Estimated by a model fitted to DFT

formula, symmetry, system, method, result
monoclinic HfO2, -, B on the Hf site neighboring Nb on the Hf site (B_{Hf}–Nb_{Hf}), estimated HSE, "Eb (B_{Hf}^-1 + Nb_{Hf}^+1 ⇌ (B_{Hf}-Nb_{Hf})^0, > 0 is attractive) 0.6 eV"
monoclinic ZrO2, -, C on the O site neighboring a Mn interstitial (C_{O}–Mn_{i}), ML-predicted HSE, "Eb (C_{O}^+6 + Mn_{i}^+1 ⇌ (C_{O}-Mn_{i})^+7, > 0 is attractive) -0.44 eV"
4H-SiC, P63mc, F on the Si site neighboring Sb on the Si site (F_{Si}–Sb_{Si}), surrogate HSE, "Eb (F_{Si}^+1 + Sb_{Si}^+1 ⇌ (F_{Si}-Sb_{Si})^+2, > 0 is attractive) 0.37 eV"
α-quartz SiO2, P3221, interstitial Li next to interstitial Na, estimated HSE, "Eb (Li_{i}^+1 + Na_{i}^+1 ⇌ (Li_{i}-Na_{i})^+2, > 0 is attractive) -1.1 eV"
wurtzite GaN, -, Y on the Ga site neighboring a N vacancy (Y_{Ga}–V_{N}), estimated HSE, "Eb (Y_{Ga}^0 + V_{N}^+2 ⇌ (Y_{Ga}-V_{N})^+2, > 0 is attractive) 0.56 eV"
α-quartz GeO2, P3121, Li on Ge's site next to interstitial Be, ML-estimated HSE, "Eb (Li_{Ge}^-3 + Be_{i}^+2 ⇌ (Li_{Ge}-Be_{i})^-1, > 0 is attractive) 4.55 eV"
monoclinic HfZrO4, Pc, "Cu on the Hf site neighboring Ga on the O site (Cu_{Hf}–Ga_{O}), atomically ordered alloy", ML-predicted HSE, "Eb (Cu_{Hf}^-2 + Ga_{O}^+5 ⇌ (Cu_{Hf}-Ga_{O})^+3, > 0 is attractive) 3.57 eV"